Surrogate-model predictions

When a Sr(111) coating on NiSi₂(111) is calculated with estimated r²SCAN+rVV10 (remark: this method has passed no lab check, and failed one on pairs that react), the interfacial work of separation is 2.03 J/m^2. When a RuGe(110)/Li₂AgSb(110) stack is calculated with estimated r²SCAN+rVV10, the interfacial work of separation is 1.58 J/m^2. We ran estimated r²SCAN+rVV10 on P21/c MoO2(010) on Fd-3m CoAl2O4(111) (remark: this method failed a lab check: work of separation) and found that its interfacial work of separation is 2.08 J/m^2. When an In(101)/Na₂HgO₂(001) stack is calculated with estimated r²SCAN+rVV10 (remark: this method failed a lab check: work of separation), the interfacial work of separation is 0.45 J/m^2. We ran estimated r²SCAN+rVV10 on an YSe(100)/LaOF(101) stack (remark: this method failed a lab check: work of separation) and found that its interfacial work of separation is 0.9 J/m^2. When a PtSb(101̄0)/ZnAl₂O₄(110) stack is calculated with estimated r²SCAN+rVV10 (remark: this method failed a lab check: work of separation), the interfacial work of separation is 1.08 J/m^2. When a V₃B₄(001)/ScPO₄(110) stack is calculated with estimated r²SCAN+rVV10 (remark: this method failed a lab check: work of separation), the interfacial work of separation is 1.48 J/m^2. When a TaB₂(0001)/NbAs(001) stack is calculated with estimated r²SCAN+rVV10, the interfacial work of separation is 5.05 J/m^2. We ran estimated r²SCAN+rVV10 on a ZrMo₂(110)/Pb(111) stack and found that its interfacial work of separation is 2.55 J/m^2. When a Hf₅Al₃N(0001)/GaAs(111)A stack is calculated with estimated r²SCAN+rVV10 (remark: this method failed a lab check: work of separation), the interfacial work of separation is 2.93 J/m^2. We ran estimated r²SCAN+rVV10 on a β-Co(110)/HfSe₃(001) stack (remark: this method failed a lab check: work of separation) and found that its interfacial work of separation is 1.74 J/m^2. When a WSi₂(001)/Ga(111) stack is calculated with estimated r²SCAN+rVV10, the interfacial work of separation is 2.13 J/m^2. We ran estimated r²SCAN+rVV10 on an YZn(110)/Ir₂Si(010) stack and found that its interfacial work of separation is 3.89 J/m^2. When R-3m Ti8C5(0001) on Pm-3m ErMg(111) is calculated with estimated r²SCAN+rVV10, the interfacial work of separation is 3.2 J/m^2. When an IrGe₄(101̄1)/MoSi₂(001) stack is calculated with estimated r²SCAN+rVV10, the interfacial work of separation is 2.59 J/m^2. We ran estimated r²SCAN+rVV10 on a CoGa(110)/ZrAl₃(001) stack and found that its interfacial work of separation is 3.2 J/m^2. When Fd-3m MgCu2(110) on P6222 NbGe2(10-10) is calculated with estimated r²SCAN+rVV10, the interfacial work of separation is 3.11 J/m^2. When a CoB(001)/InF₃(0001) stack is calculated with estimated r²SCAN+rVV10 (remark: this method failed a lab check: work of separation), the interfacial work of separation is 1.29 J/m^2. We ran estimated r²SCAN+rVV10 on a Cu₃Ge(001)/Li₂S(111) stack (remark: this method failed a lab check: work of separation) and found that its interfacial work of separation is 0.63 J/m^2. When P63/mmc Ru(10-10) on Fd-3m ZrW2(100) is calculated with estimated r²SCAN+rVV10, the interfacial work of separation is 5.61 J/m^2. When a Ti₂AlC(0001)/NdPdBi(110) stack is calculated with estimated r²SCAN+rVV10 (remark: this method failed a lab check: work of separation), the interfacial work of separation is 2.76 J/m^2. When Pd(111) on YAlO3(100) (orthorhombic perovskite structure) is calculated with estimated r²SCAN+rVV10 (remark: this method failed a lab check: a work of adhesion's change between two substrates), the interfacial work of separation is 1.42 J/m^2. We ran estimated r²SCAN+rVV10 on a HfC(100)/Bi(0001) stack and found that its interfacial work of separation is 0.66 J/m^2. When an Yb(111)/ScNi₂(100) stack is calculated with estimated r²SCAN+rVV10, the interfacial work of separation is 2.54 J/m^2.